In place of calculations or measurements, all entries below give a machine-learned model's estimate of what the named method would yield. Some random noise has been added.

For Cr at an interstitial site complexed with substitutional Ru on the Ga site (Cr$_{i}$–Ru$_{Ga}$) in GaN (gallium nitride), we find the ML-HSE06 E$_{b}$ (neutral pair from neutral constituents, positive = bound) to be 2.3 eV.
[ML-r²SCAN] The separation energy per unit area (after relaxation, impurity kept on the side that minimizes the energy) for Cu(111) on AlF3(01-12) with 4.2e14 atoms/cm² of S where the two meet (remark: not checked against measurements) is 0.51 J/m².
We consider Be on Si's site next to H on Ge's site in zinc-blende SiGe (F-43m, an ordered alloy), for which the ML-HSE06 binding energy (energy cost of separating the pair) for neutral pair from neutral constituents is 1.0 eV.
The ML-HSE06 functional places the association energy for neutral defects (> 0 is attractive) for a complex of a barium atom occupying a silicon lattice site and an indium atom occupying a silicon lattice site in zinc-blende Si0.5Ge0.5 (ordered alloy phase) at 0.3 eV.
Within the ML-r²SCAN approximation, the relaxed work of separation (cost per unit area of detaching the film, with the impurity on the more favourable face) for the NiAl(110)/MgF2(100) stack with 3.6e14 atoms/cm² of Mn between the layers (remark: not checked against measurements) takes the value 0.32 J/m².
The ML-r2SCAN+rVV10 result for the work of separation after relaxation of Li2O(110) coated with Pt(001), with 10.2 Cl atoms per square nanometre at the boundary (remark: this method failed a lab check: a work of adhesion's change between two substrates) is 0.8 J/m².
Entry for substitutional N on the Si site at the junction of a-Dy0.6Hf0.4O1.7 and SiGe3(001) (remark: an idealized interface; a learned potential made the glass): ML-r²SCAN minimum segregation energy (interface minus semiconductor interior, at the most favourable site) = -3.1 eV.
For a system consisting of a defect pair of ruthenium at an interstitial site and a substitutional sulfur impurity at the arsenic site in gallium monoarsenide, the ML-HSE06 E_b for neutral pair from neutral constituents (positive means attraction) is about 0.50 eV.
[ML-HSE06] The complex binding energy (positive if bound) for neutral defects for B at an interstitial site next to Hf at an interstitial site (B_i–Hf_i) in zinc-blende carborundum is 2.1 eV.
The predicted association energy (positive means attraction) for neutral defects for Hf at an interstitial site paired with Br on the O site in monoclinic Ga2O3, using ML-HSE06, is about -1.9 eV.
What does ML-HSE06 give for the binding energy (positive if they attract) (between neutral defects) of the H-Sr pair (H_i–Sr_Ge) in diamond-cubic Ge (Fd-3m, No. 227)? 2.25 eV.
If you need the trap binding energy (last interstitial only, all species neutral, positive if trapped) for the complex formed when one Pt atom in an interstitial position joins a single S3V defect in Ge, ML-HSE06 gives about 1.80 eV.
